melt-quenched amorphous Si41C45N14 (at.%, mass density 2.965 g cm⁻³) / ML-r2SCAN+rVV10 (remark: a learned potential made the glass) / per-atom formation energy 0.02 eV per atom
melt-quenched amorphous (Al2O3)0.575(SrO)0.236(SiO2)0.189 / ML-r2SCAN+rVV10 (remark: a learned potential made the glass) / per-atom formation energy -3.23 eV per atom
melt-quenched amorphous In22Te17Se61 (at.%) / ML-r2SCAN+rVV10 (remark: a learned potential made the glass) / per-atom formation energy -0.26 eV per atom
amorphous Si63B19Ca9Al9 oxide / ML-r2SCAN+rVV10 (remark: a learned potential made the glass) / per-atom formation energy -2.95 eV per atom
melt-quenched amorphous (ZrO2)0.88(HfO2)0.06(GeO2)0.06 / ML-r2SCAN+rVV10 (remark: a learned potential made the glass) / per-atom formation energy -3.56 eV per atom
amorphous Ga25Zr67Se8 / ML-r2SCAN+rVV10 (remark: a learned potential made the glass) / per-atom formation energy -0.48 eV per atom
melt-quenched amorphous (Al2O3)0.681(BaO)0.269(SiO2)0.05 / ML-r2SCAN+rVV10 (remark: a learned potential made the glass) / per-atom formation energy -3.25 eV per atom
amorphous Al50Si33Li17 oxide / ML-r2SCAN+rVV10 (remark: a learned potential made the glass) / per-atom formation energy -3.02 eV per atom